Surrogate-model predictions

ML-predicted HSE06 predicts that Te substituting for Si in the first coordination shell of one N atom in place of a host Si atom in 4H-SiC (remark: shallow levels aren't counted) has a transition level for +1/0 relative to the VBM of 2.65 eV.

estimated HSE06 predicts that As replacing an O atom next to a Ta atom occupying a Hf site in polar orthorhombic HfO2 (space group Pca21) (remark: shallow levels aren't counted) has a ε(+4/+2) above the valence band maximum of 1.91 eV.

ML-HSE06 gives As on O's site next to Ti on La's site in rhombohedral LaAlO3 (space group R-3c) (remark: shallow levels aren't counted) a +6/+4 charge-state transition energy above the VBM of 1.03 eV.

estimated HSE06 predicts that C replacing an O atom next to Sr replacing a Si atom in alpha-quartz SiO2 (space group P3221) (remark: shallow levels aren't counted) has a transition level above valence band (+2/+1) of 2.54 eV.

surrogate HSE06 predicts that a complex of the Hf_Al substitutional defect and a single Mo atom replacing Al at nearest-neighbour separation in wurtzite AlN (remark: shallow levels aren't counted) has a -1/-2 charge-state transition energy above the VBM of 5.38 eV.

surrogate HSE06 predicts that Be on the Zn site paired with a F atom at an interstitial site in zinc-blende ZnS (remark: shallow levels aren't counted) has a +1/0 ionization level above the VBM of 0.36 eV.

estimated HSE06 predicts that a C atom occupying an O site paired with a Sb_Hf substitution in Hf0.5Zr0.5O2 in hafnia's polar orthorhombic form, with Hf and Zr in alternate (001) planes (remark: shallow levels aren't counted) has a E(-1/-3) − E_VBM of 4.72 eV.

ML-predicted HSE06 predicts that Ge in place of one La atom paired with a Fe interstitial in hexagonal La2O3 (remark: shallow levels aren't counted) has an energy of the +4/+3 transition above the valence band top of 1.48 eV.

ML-predicted HSE06 gives C on Al's site next to O on Al's site in α-Al2O3 (remark: shallow levels aren't counted) a +1/0 thermodynamic level (from VBM) of 3.27 eV.

ML-HSE06 predicts that the Cr interstitial and O at a site normally held by C side by side in diamond (remark: shallow levels aren't counted) has a transition level above valence band (+1/0) of 2.48 eV.

ML-HSE06 gives a Ca_Ge substitution paired with an extra, interstitial O atom in SiGe, ordered as zinc blende (the real alloy is random) (remark: shallow levels aren't counted) a transition level above valence band (0/-1) of 0.74 eV.

estimated HSE06 predicts that Li on Ga's site next to W on Ga's site in wurtzite GaN (remark: shallow levels aren't counted) has a (0/-1) level measured from the valence band maximum of 2.8 eV.

ML-estimated HSE06 hybrid DFT gives interstitial H next to interstitial vanadium (V, which isn't a vacancy) in β-Si3N4 (space group P63/m) (remark: shallow levels aren't counted) a (0/1−) CTL above the VBM of 4.67 eV.

ML-predicted HSE predicts that a vanadium interstitial adjacent to a manganese interstitial in diamond cubic silicon (remark: shallow levels aren't counted) has a trap level Et − Ev (2+/+) of 0.49 eV.

estimated HSE06 gives a C atom occupying an O site next to Na in place of one Ga atom in beta-Ga2O3 (space group C2/m) (remark: shallow levels aren't counted) a ε(0/-1) referenced to the valence band edge of 3.39 eV.

ML-predicted HSE06 gives a nitrogen atom occupying an oxygen site next to a nickel interstitial in anatase TiO2 (space group I41/amd) (remark: shallow levels aren't counted) a transition level above valence band (0/-1) of 3.34 eV.

surrogate HSE06 predicts that a complex of substitutional Mn on the Mo sublattice and a F_i interstitial in bulk 2H-MoS2 (remark: shallow levels aren't counted) has a 0/-1 level relative to the VBM of 0.77 eV.

surrogate HSE06 predicts that the 1NN complex of the F interstitial with the Y-on-In substitution in cubic In2O3 (remark: shallow levels aren't counted) has an energy of the +1/0 transition above the valence band top of 0.16 eV.